Estimates, from a fitted model

For each compound: ML-estimated elastic constant C11 [gigapascals]; ML-estimated elastic modulus [GPa]
SbCoO4: 324, 270
KCoF4: 104, 62
Ar0.6O0.4: 20.3, 16
CsSn0.95Si0.05: 18.7, 15
Nb3.45Ge0.55: 269, 200
Cu0.2Ni0.8: 249, 200
Mo0.1Nb0.9Te2: 91, 69
Sb0.0295Ta0.9555Se2: 142, 68
HfBi3Cl13: 26.9, 21
Te3P7: 52, 38
Cs3NaCr2S8: 30.5, 19
In0.1Ag0.9: 125, 76
HoFe8.75Mo3.25: 269, 230
Tl3Ni2Au: 123, 90
Cs4Br7: 19.4, 12
Ta0.85Se0.15: 254, 200